tetragonal Ca$_3$Ag$_2$Zn in P4/mmm / ML-DFT-r2SCAN / width of the hyperbolic region: 0.000 eV
triclinic ScAl$_3$In$_{12}$Se$_{16}$ in P-1 / ML-r²SCAN with spin–orbit coupling / conduction-band spin splitting: 0.0 meV